- Si₂BAs(013) slab [I2₁2₁2₁, no. 24]: ML-r2SCAN meta-GGA ionization energy 5.02 eV
- silver gallium oxide(10-14) slab [R-3m, no. 166]: ML-r2SCAN meta-GGA ionization energy 5.33 eV
- TlAgSeO4 [I-4], (102) surface: ML-r2SCAN+rVV10 ionization energy 6.24 eV
- Be₃Cl₂F₄(001) slab [I4/mmm, no. 139]: ML-r2SCAN meta-GGA ionization energy 8.56 eV
- Pd₃Fr₂Te₄(113) slab [Fmmm, no. 69]: ML-r2SCAN+rVV10 ionization energy 4.09 eV
- Ge₂MoO₇(211) slab [Cmce, no. 64]: ML-r2SCAN+rVV10 ionization energy 7.99 eV
- beryllium silicon nitride(010) slab [Pmc2₁, no. 26]: ML-r2SCAN meta-GGA ionization energy 6.46 eV
- BeGeSn2As2 [Cmc21], (010) surface: ML-r2SCAN meta-GGA ionization energy 4.63 eV
- Sn₂SO₆(001) slab [P4₂/mnm, no. 136]: ML-r2SCAN meta-GGA ionization energy 6.24 eV
- BeCa₂Sb₂(111) slab [I-42d, no. 122]: ML-r2SCAN meta-GGA ionization energy 3.75 eV
- Ti₃Tb₄O₁₂(1-22) slab [P-1, no. 2]: ML-r2SCAN meta-GGA (remark: 4f levels left out) ionization energy 6.36 eV
- titanium dioxide(100) slab [Fd-3m, no. 227]: ML-r2SCAN meta-GGA ionization energy 7.57 eV
- V₃Ta₆O₁₇(11-2) slab [C2/m, no. 12]: ML-r2SCAN+U ionization energy 4.22 eV
- NaCdPS4 [I-4], (100) surface: ML-r2SCAN+rVV10 ionization energy 6.43 eV
- Na6VW3Se5S12 [I-42m], (001) surface: ML-r2SCAN+rVV10 ionization energy 5.23 eV
- AlSiSe(11-20) slab [R-3m, no. 166]: ML-r2SCAN+rVV10 ionization energy 5.32 eV
- Na3GdI2Cl4 [P21/c], (010) surface: ML-r2SCAN meta-GGA ionization energy 6.58 eV
- H₃OHgF₃(11-20) slab [R3c, no. 161]: ML-r2SCAN+rVV10 ionization energy 8.02 eV
- FeBaS₂(010) slab [Cmce, no. 64]: ML-r2SCAN+rVV10 ionization energy 3.13 eV
- Al₂LiAsSe₂(001) slab [I-4m2, no. 119]: ML-r2SCAN meta-GGA ionization energy 4.07 eV
- Sc₃SiO₆(111) slab [Ia-3, no. 206]: ML-r2SCAN meta-GGA ionization energy 4.32 eV
- Fe₃As₂PO₁₂(010) slab [Cm, no. 8]: ML-r2SCAN+U ionization energy 7.23 eV
- Ni₉Mn₆Cs₁₀S₁₆O₂₄(111) slab [P-1, no. 2]: ML-r2SCAN meta-GGA ionization energy 3.52 eV
- W₈Cu₃Bi₄LiO₃₂(013) slab [P-1, no. 2]: ML-r2SCAN meta-GGA ionization energy 5.48 eV
- Hf3Ir2NbInSb2 [Imm2], (010) surface: ML-r2SCAN meta-GGA ionization energy 4.01 eV
- Y3CrO6 [R-3], (10-11) surface: ML-r2SCAN meta-GGA ionization energy 4.08 eV
- Mg₅O₈(100) slab [C2/m, no. 12]: ML-r2SCAN+U ionization energy 5.84 eV
- K3Np3HfS8 [R-3m], (0001) surface: ML-r2SCAN meta-GGA ionization energy 1.40 eV
- Mg₃LiCsO₄(010) slab [Cm, no. 8]: ML-r2SCAN meta-GGA ionization energy 3.80 eV
- VMnO₂(10-14) slab [R-3m, no. 166]: ML-r2SCAN+U ionization energy 2.77 eV
- InLaSiO₅(20-1) slab [C2/c, no. 15]: ML-r2SCAN meta-GGA ionization energy 6.30 eV
- C₁₄H₁₂N₂S₄(010) slab [P2₁/c, no. 14]: ML-r2SCAN+D4 ionization energy 5.07 eV